Estimates, from a fitted model

For each compound: ML-estimated band gap [eV]; ML-estimated isotropic shear modulus [GPa]; ML-estimated volume per atom [Å³ per atom]; ML-estimated melting point T_m [K]; ML-estimated highest zone-center phonon frequency [cm⁻¹]
Cs2TiAg2Se4 | 2.02 12.6 30.2 1200 310
MgInGaTe4 | 1.70 15.1 32.8 1100 260
Ba0.93Ta0.07Se2 | 1.58 13.5 32.1 1300 260
BeGeLi2S4 | 3.49 25.0 18.34 1300 550
CeF2Ir4Si4 | 0.76 81 14.99 1800 570
Cu2LaRbS3 | 2.17 23.5 22.5 1300 320
RbK2(BrO3)3 | 5.31 11.8 17.61 630 800
N3Pd2Sb | 0.92 60 13.07 1200 770
ZnS0.01Se0.99 | 2.67 28.7 22.7 1800 240
CsLaSe2 | 3.20 18.6 35.8 1600 160
BiBrCaO2 [I4/mmm] | 3.43 22.0 19.95 1300 570
Cl6Cs2S [Fm-3m] | 2.72 7.1 29.6 770 380
CuP2PbSe7 | 1.54 12.4 24.7 830 470
La2O6TeTi | 2.27 48.1 14.62 1800 720
MgS0.9O0.1 | 5.12 53 17.01 1900 350
Cu0.5Ge0.8Ga0.2Pb1.75S4 | 1.63 18.8 23.4 1000 440
HoInO3 | 3.72 65 13.90 2400 620
Ag2Eu3Se8Si2 | 2.17 18.8 25.6 1300 370
Li1.6Ag0.4ZnSnTe4 | 0.79 13.0 29.7 920 320
Tl1.7Cu0.3In2SeS3 | 1.76 14.8 26.0 960 320
As2Cd7Sb4Si | 0.48 19.7 27.5 900 310
Na2O0.2Te0.8 | 2.27 13.6 27.3 1200 240
AgAsNb2S10 | 1.66 15.4 22.1 930 530
AgP2Se6Tm [P-31c] | 1.87 15.9 24.6 1100 470
Br22Cs6Er4Hf | 4.67 7.9 36.0 1100 210
Ca2Cs4S7Sb2 | 2.91 9.2 32.8 1100 380
Nd2Ga6H6O15 [C2/c] | 4.61 46.4 10.31 1300 2200
BiGe4S4Se3Tl | 1.51 14.5 25.7 870 380
Ga0.832In0.168As0.1Sb0.9 | 0.56 31.0 28.8 920 240
CuPt(CN)4 | 3.37 9.3 17.66 700 2400
ordered MgSb0.5P1.5 | 1.65 22.7 23.9 1100 420
Zr0.26Ti0.74S3 [P21/m] | 1.18 26.7 18.94 1300 560